Surrogate-model predictions

Formula & System & Method & Remark & Ε(0/-1) above the valence band maximum [eV] \\
\hline
bulk hexagonal BN & nearest-neighbor pair of yttrium on the boron site and carbon on the nitrogen site & estimated HSE06 & shallow levels aren't counted & 3.01 \\